Crystal	Space group	Functional	Estimated band gap [eV]
Cd4BeO5	P2_1	ML-DFT-r2SCAN	0.6
Ag2NiIn	C2/m	ML-DFT-r2SCAN	0.0
Nb2Ga2Ag	P4/mbm	ML-DFT-r2SCAN	0.0
CuAs5S8	F-43m	ML-DFT-r2SCAN	0.6
La2Rh2Al	Cmce	ML-DFT-r2SCAN	0.0
Mo3RuGe3	F-43m	ML-DFT-r2SCAN	0.0
Ti4CuAg	P4/mmm	ML-DFT-r2SCAN	0.0
Sr2Ca4Mn3Cu9Ni4Ir8	I4mm	ML-DFT-r2SCAN	0.0